Estimates, from a fitted model

For each compound: ML-estimated coefficient of thermal conductivity [W/(m K)]; ML-estimated formation enthalpy [eV/atom]; ML-estimated average atomic volume [Å³]
Ho₂O₂C₀.₉₅P₀.₀₅N₂: 4.7 -2.38 13.7
Fd3̄m Zr₂Co₂O₇: 5.3 -2.62 10.3
BN₃V₄: 30 -1.09 8.8
Sb1.2As0.8Se3: 0.74 -0.21 26
AsH₅: 3.5 0.14 12.8
Mg2GeSiAs4: 6.8 -0.36 24
Sc0.6Ga1.4Si2O7: 5.4 -2.97 11.7
Yb₂(MoO₄)₃: 3.1 -2.63 14.7
Zn0.8Be0.2Se: 5.0 -0.88 21
Zr9CdSn3H6C8: 14 -0.68 13.3
AgSbSe3: 0.49 -0.17 25
RbGaTe₂: 1.2 -0.83 35
Rb₂Li₀.₈₅Cs₀.₁₅NdB₂O₆: 1.2 -2.76 14.7
NdAlS3: 1.4 -1.88 20
DyMnSb: 2.8 -0.75 22
Ni₉P₅Ru₃: 10 -0.52 11.5
Li₂YHoF₈: 4.0 -4.04 12.0
Ba₃Mo₆SO₂₄: 1.6 -2.28 14.6
ordered Mg₂Si₀.₂₅Ge₀.₇₅: 3.9 -0.33 22
NMgBi: 16 -0.31 18.7
SrPr₂B₂S₇: 1.0 -1.65 21
CaMn₃O₄: 5.3 -2.33 11.6
Al₀.₀₇Ga₀.₉₃As: 15 -0.43 23
CrCdN₂: 12 -0.27 10.9
KMn₂Br₅: 1.0 -1.42 31
KCo2O2: 4.7 -1.27 14.7
AgSi₂: 11 0.09 18.1
InAlO₃: 14 -2.68 10.7
V₈Ge₇: 4.5 -0.36 14.3
FeGa₃S₆: 3.1 -0.86 21
BaTeS₄: 0.9 -0.87 28
C2/m Sc1.6Yb0.4Si2O7: 5.4 -3.52 11.8